A fitted model's guesses (not calculations)

At the ML-HSE06+SOC level, the interface of Cd₀.₆₂₅Mg₀.₃₇₅Se with Cd₀.₉₃₇₅Mg₀.₀₆₂₅Te, coherently strained to (001)-oriented Zn₀.₅Cd₀.₅Te (remark: this method failed a lab check) shows a valence band step from Cd₀.₉₃₇₅Mg₀.₀₆₂₅Te to Cd₀.₆₂₅Mg₀.₃₇₅Se of -0.94 eV.
According to ML-r²SCAN, (Pa,Tb)Ox-inserted amorphous SiO₂/HfO₂ (inserted cations: 75% Pa, 25% Tb) (remark: a learned potential made the glass; this method failed a lab check; the HfO2 is largely crystalline) has a gate threshold voltage shift of -0.171 V.
At the ML-r²SCAN level, Cu9Be5AgSi5S20 [I-4] (temperature: 300) shows a direction-averaged phonon thermal conductivity of the isotopically pure crystal at 300 K from the Boltzmann transport equation with r2SCAN of 2.82 W m-1 K-1.
According to ML-r²SCAN, Ti at infinite dilution in La [P6₃/mmc] has a heat of solution ΔH_sol from the pure element of 0.84 eV.
At the ML-r2SCAN+rVV10 level, BaHg₂Br₆ [R3̄m] shows an effective mass of a hole (m*h) of 2.47 m₀.
At the ML-r2SCAN+rVV10 level, SrYP₈S₄ [P4/nnc] (remark: without LO-TO splitting) shows a maximum zone-center phonon frequency (no LO-TO splitting) of 526 cm-1.
At the ML-r2SCAN+rVV10 level, Ba₈Rh₂O [C2/m] shows a bulk modulus K of 11.2 GPa.
According to ML-r²SCAN, CaGa₂AlON₃ [P3m1] has an electronic dielectric permittivity εel (r2SCAN meta-GGA) of 4.73.